Machine-learning estimates, not calculations

Q: What does surrogate hybrid DFT (HSE06) give for the complex formed by aluminum-site sodium and carbon at an interstitial site (Na_Al–Cᵢ) in theta-aluminum oxide (remark: shallow levels aren't counted)?
A: The (−1/−2) defect level above the top of the valence band is 4.36 eV.